TiAl2/AlN(10-10) interface | ML-r2SCAN | interface energy 2.13 J/m²
TiPt8/GaP(001) interface | ML-r2SCAN | interface energy 0.17 J/m²
TiSi2/diamond(001) interface | ML-r2SCAN | interface energy 3.53 J/m²
HfGe2/3C-SiC(110) interface | ML-r2SCAN | interface energy 1.99 J/m²